- HfWTe (P4/nmm), (001) surface: ML-r²SCAN E_ads(F) from r2SCAN 0.3 eV
- MoCu2(001) (I4/mmm, no. 139): ML-RPBE adsorption energy of OH calculated with the RPBE functional -0.1 eV
- CaCoO3(10-10) (P6, no. 168): ML-r²SCAN E_ads(O) from r2SCAN 2.7 eV
- LaSrO3 (Pnma), (100) surface: ML-RPBE N adsorption energy (RPBE) 1.2 eV
- YPd2Ga2 (P4/nmm), (001) surface: an ML model of the study of adsorption in HSE06+D4 (starting from r2SCAN's structures) HSE06-D4 E_ad of S -2.6 eV
- Tl2GaO4 (Fd-3m), (100) surface: an ML model of the study of adsorption in HSE06+D4 (starting from r2SCAN's structures) HSE06-D4 E_ad of H -1.6 eV
- AgTa4S8(10-13) (P3m1, no. 156): ML-RPBE H adsorption energy (RPBE) -0.2 eV
- Ca3GeI2(010) (C2/m, no. 12): an ML model of the study of adsorption in HSE06 (starting from r2SCAN+rVV10's structures) ΔE_ads(CO) at the HSE06 level -0.8 eV
- Al3AgBi3As3O7(100) (Pm-3m, no. 221): ML-RPBE O adsorption energy (RPBE) 0.7 eV
- PdPt6Cu(111) (Fm-3m, no. 225): an ML model of the study of adsorption in HSE06 (starting from r2SCAN's structures) ΔE_ads(OH) at the HSE06 level 0.6 eV
- Co3Sc2S2(101) (C2/m, no. 12): an ML model of the study of adsorption in HSE06 (starting from r2SCAN's structures) ΔE_ads(CO) at the HSE06 level -2.2 eV
- TmMn4B (P6/mmm), (10-12) surface: an ML model of the study of adsorption in HSE06+D4 (starting from r2SCAN's structures) HSE06-D4 adsorption energy of CO -2.4 eV
- K3Hf6SBr17 (C2/m), (10-1) surface: an ML model of the study of adsorption in HSE06 (starting from r2SCAN+rVV10's structures) H adsorption energy (HSE06) 0.2 eV
- CaPt7Cu24 (R-3m), (0001) surface: ML-r²SCAN E_ads(F) from r2SCAN -0.9 eV
- Al3Pt(100) (Amm2, no. 38): ML-RPBE Cl adsorption energy (RPBE) -1.5 eV
- TiSi15Sn4(101) (P4/mmm, no. 123): ML-RPBE adsorption energy of OH calculated with the RPBE functional -1.0 eV
- Ti3Si2 (P4/mbm), (110) surface: ML-BEEF-vdW, on RPBE's structures ΔE_ads of S* (DFT, BEEF-vdW) -3.4 eV
- YAgInSn (Pmmm), (100) surface: an ML model of the study of adsorption in HSE06 (starting from r2SCAN's structures) ΔE_ads(OH) at the HSE06 level -1.4 eV
- Ba3Ge5Pt2C5(110) (P4_2/mmc, no. 131): ML-r²SCAN E_ads(H) from r2SCAN -0.6 eV
- InSbS3(010) (Cmc2_1, no. 36): ML-RPBE H adsorption energy (RPBE) 1.1 eV
- TiWRe(103) (I4mm, no. 107): an ML model of the study of adsorption in HSE06 (starting from r2SCAN's structures) S adsorption energy (HSE06) -3.5 eV
- YCoWO6(110) (Pna2_1, no. 33): ML-RPBE H adsorption energy (RPBE) -1.4 eV
- Sc2S3 (Fddd), (010) surface: ML-r²SCAN E_ads(O) from r2SCAN 1.1 eV
- Sc4Ti3CrN8(01-12) (R-3m, no. 166): ML-RPBE adsorption energy of CO calculated with the RPBE functional -0.7 eV
- Ta5WCrC5(010) (Cm, no. 8): ML-RPBE S adsorption energy (RPBE) -2.6 eV
- Ru2Zn(110) (C2/m, no. 12): ML-RPBE O adsorption energy (RPBE) 0.0 eV
- Zr5NiSb3(0001) (P6_3/mcm, no. 193): ML-r²SCAN ΔE_ads(CH3) at the r²SCAN level -0.4 eV
- Fe4CoSiO2 (R3), (10-11) surface: ML-RPBE N adsorption energy (RPBE) -0.2 eV
- Rh5PbBi(112) (P4/mmm, no. 123): ML-RPBE H adsorption energy (RPBE) -0.6 eV
- FeCo6Ga3(10-2) (P2_1/m, no. 11): ML-r²SCAN ΔE_ads(NH3) at the r²SCAN level -0.8 eV
- Mg7Cd3Zn2As8 (Pmm2), (201) surface: ML-RPBE H adsorption energy (RPBE) 0.4 eV
- Mg5Ag6N5(123) (I4, no. 79): an ML model of the study of adsorption in HSE06 (starting from r2SCAN's structures) S adsorption energy (HSE06) -1.3 eV